compound  theory  remark  work of separation per unit area [J/m2]
P4/mbm Nb3B2(100) on C2/c Li3TaO4(001)  ML-r2SCAN+rVV10  this method failed a lab check  1.96
body-centered cubic Li(110)/hexagonal WS$_2$(0001) junction  ML-r2SCAN+rVV10  this method failed a lab check  0.80
α-CaF$_2$(110)/rhombohedral GeTe(11$\bar{2}$0) junction  ML-r2SCAN+rVV10  this method failed a lab check  0.27
B1 LiF(100)/cubic GaP(110) junction  ML-r2SCAN+rVV10  this method failed a lab check  0.22